Learned estimates of DFT results.

- ScGeBr7 (I-4): ML-r2SCAN+rVV10 formation energy -1.15 eV per atom
- Zr (Im-3m), dilute Mn impurity: ML-r²SCAN heat of solution from its element 0.24 eV